## Zn7Ga4Al (space group P-3m1)
ML-r²SCAN results
shear modulus: 17 GPa

## VPt2 on ZnS(110)
ML-r²SCAN results
interface energy: 1.5 J/m²

## Gd<sub>3</sub>Si<sub>5</sub>/Ge (110)
ML-r2SCAN with HSE06 band edges results
remark: this method failed a lab check; 4f levels left out
electron barrier: 0.5 eV

## monoclinic BaP<sub>3</sub> (space group C2/m, No. 12), C<sub>P</sub> center
ML-HSE06 results
remark: further charges may be stable
transition level above valence band (0/-1): 0.8 eV

## 4H-SiC channel with a Ga<sub>0.9</sub>Tb<sub>0.1</sub>O<sub>1.09</sub>N<sub>0.27</sub> dielectric
ML-r2SCAN with hybrid band edges results
remark: a learned potential made the glass; this method failed a lab check; 4f levels left out
electron barrier: -1.0 eV

## amorphous Si46B25Al15Na14 oxide
ML-r²SCAN results
remark: a learned potential made the glass
static dielectric constant: 4.7

## (100)-oriented orthorhombic YZr<sub>4</sub>N<sub>6</sub> surface (space group Cmcm, No. 63)
ML-r²SCAN results
work function: 2.9 eV

## orthorhombic Ga<sub>2</sub>SiN<sub>2</sub> (space group Immm, No. 71), neutral V<sub>Si</sub> center, Si-rich
ML-r²SCAN results
formation energy: 1.9 eV

## Ni3Ga2AuSi3 (space group Pcca), (101) surface
ML-r²SCAN results
work function: 4.7 eV

## Ce (111) coating on Sr-terminated SrHfO<sub>3</sub> (010) (orthorhombic perovskite type)
ML-r2SCAN+rVV10 results
remark: this method failed a lab check
work of separation: 1.2 J/m²

## a-SiO<sub>2</sub>/a-HfO<sub>2</sub> interface with Ti–B oxide interlayer (cation ratio 75:25)
ML-r²SCAN results
remark: a learned potential made the glass; this method failed a lab check; the HfO2 is largely crystalline
threshold shift: -0.10 V

## CsAuSeS2 (space group P4/mbm)
ML-G0W0 with spin-orbit coupling results
estimated band gap: 2.7 eV

## Pu3Tl4Fe2Co3O24 (space group R-3m)
ML-HSE06 results
estimated band gap: 1.6 eV

## monoclinic Te<sub>3</sub>Pd<sub>2</sub>Ru<sub>6</sub>Se<sub>9</sub>F<sub>12</sub> (space group Cm, No. 8)
ML-r²SCAN results
electron effective mass: 1.8 electron masses

## Pm-3m LaPd3(100) on Pm-3m LaAlO3(110)
ML-r2SCAN+rVV10 results
remark: this method failed a lab check
work of separation: 1.7 J/m²

## rhombohedral La<sub>3</sub>CrSe<sub>8</sub> (space group R-3m, No. 166)
ML-r2SCAN+rVV10 results
formation energy: -1.5 eV per atom

## (10-2)-oriented monoclinic NaMnF<sub>4</sub> surface (space group P2<sub>1</sub>/c, No. 14), from the bulk band edges
ML-HSE06 results
ionization energy: 8.5 eV

## TaWN2 (space group Pmmn), (103) surface
ML-r²SCAN results
work function: 4.3 eV

## a-GeSiTeSe (atomic ratio Ge:Si:Te:Se = 14:8:71:7)
an ML model of a learned potential results
density: 5.0 g/cm³

## triclinic Zn<sub>34</sub>H<sub>30</sub>Te<sub>8</sub> (space group P-1, No. 2)
ML-r2SCAN+rVV10 results
formation energy: 0.0 eV per atom

## KAl3SnBiSb3 (space group P3m1), Sb vacancy
ML-DD-RSH-CAM results
remark: further charges may be stable
transition level above valence band (0/-1): 0.5 eV

## LuYB2O6 (space group C2/m)
ML-r²SCAN results
bulk modulus: 150 GPa

## amorphous Sc0.5Ga0.5O1.09N0.27 on 4H-SiC
ML-r2SCAN with hybrid band edges results
remark: a learned potential made the glass; this method failed a lab check
electron barrier: -0.2 eV

## Sc8NiIn3 (space group P63mc)
ML-r²SCAN results
estimated band gap: 0.0 eV